Approximate values from a learned model for materials that may not exist (not first-principles results)

ML-DFT-r2SCAN gives VTiSb₂(11-20) (P3m1, no. 156) a surface energy σ of 0.98 J m⁻². ML-DFT-r2SCAN predicts that CuReIn₄(112) (P4/mcc, no. 124) has a surface energy σ of 0.91 J m⁻². ML-DFT-r2SCAN predicts that SrPdAl(10-11) (P-6m2, no. 187) has a surface energy σ of 0.78 J m⁻². ML-DFT-r2SCAN predicts that LaPb₂(0001) (P6₂22, no. 180) has a surface energy σ of 0.71 J m⁻². ML-r²SCAN+rVV10 predicts that SrGeAs₂(10-1) (C2/c, no. 15) has a surface energy σ of 0.59 J m⁻². ML-DFT-r2SCAN gives NaBe₂InS₄(103) (I-42m, no. 121) a surface energy σ of 0.50 J m⁻². ML-DFT-r2SCAN predicts that Cu₃Mn₄O₁₂(321) (Im-3, no. 204) has a surface energy σ of 1.30 J m⁻². ML-DFT-r2SCAN predicts that PbRa₂S₄(041) (Pbam, no. 55) has a surface energy σ of 0.34 J m⁻².